Machine-learning estimates, not calculations

With surrogate r2SCAN+rVV10, we obtain for tetragonal ZnF2(100)/tetragonal AlGaAs2(112) [zincblende (110)] a work of separation W_sep of 1.17 J/m².
With surrogate r2SCAN+rVV10, we obtain for hexagonal Ti(10-10)/cubic BP(100) (remark: this method failed a lab check: work of separation) a work of separation W_sep of 4.98 J/m².
Calculations on cubic TbMg(100)/cubic MnS(100) with surrogate r2SCAN+rVV10 (remark: this method failed a lab check: work of separation) yield a work of separation W_sep of 2.14 J/m².
With surrogate r2SCAN+rVV10, we obtain for cubic ScAl3(110)/tetragonal BaMoO4(001) (remark: this method failed a lab check: work of separation) a work of separation W_sep of 1.23 J/m².
With surrogate r2SCAN+rVV10, we obtain for tetragonal Zr3GeO8(101)/HfO2(011) [Pbca] a work of separation W_sep of 3.53 J/m².
With surrogate r2SCAN+rVV10, we obtain for tetragonal Nb4O5(100)/cubic CuBr(110) (remark: this method failed a lab check: work of separation) a work of separation W_sep of 1.75 J/m².
Calculations on tetragonal NbP(001)/orthorhombic Ag2GeO3(001) with surrogate r2SCAN+rVV10 (remark: this method failed a lab check: work of separation) yield a work of separation W_sep of 3.28 J/m².
With surrogate r2SCAN+rVV10, we obtain for cubic LiGa(111)/cubic BaS(100) (remark: this method failed a lab check: work of separation) a work of separation W_sep of 0.63 J/m².